Predictions of a model fitted to DFT for materials that may not exist (not simulated directly):

With ML-DFT-r2SCAN, we obtain for amorphous silicon tantalum oxynitride (Si₀.₆₆Ta₀.₃₄O₁.₄₉₉N₀.₄₄₈) (remark: a learned potential made the glass) an E_form of -2.40 eV/atom.

Calculations on a Ni vacancy defect (Va_Ni) in VNiGa [F-43m] (at the chemical potential limit most favorable to the defect) with ML-r2SCAN with HSE06 band edges (remark: further charges may be stable) yield a defect formation energy at mid-gap of 1.64 eV.

With ML-RPBE, we obtain for the (0001) surface of Ta10Ga3Sb3 [P-62m] a RPBE adsorption energy of OH of -1.83 eV.

Calculations on a neutral Sc vacancy defect (Vac_Sc) in Sc₃SeTe₃ [I4₁32] (Sc-rich) with ML-DFT-r2SCAN yield a ΔEf of 1.80 eV.

Calculations on Cmcm AgCuS(100) on Fm-3m ThP(100) with ML-r2SCAN+rVV10 (remark: this method failed a lab check) yield an interfacial work of separation of 1.51 J m⁻².

Calculations on a-Ga₀.₇₅Hf₀.₁₅Zr₀.₁O₁.₆₃ with ML-r2SCAN+rVV10 (remark: a learned potential made the glass) yield a modulus of elasticity of 122 GPa.

With ML-DFT-r2SCAN, we obtain for FeGaTeO₆ [P-31c] (remark: without LO-TO splitting) a highest Γ-point phonon frequency of 733 cm-1.

With ML-r2SCAN on a learned potential's paths, we obtain for Ga vacancy (Vac_Ga) diffusion in Ga₂GeO₅ [C2/c] (ion charge: 2, path: the easiest) a migration energy ΔEm of 1.50 eV.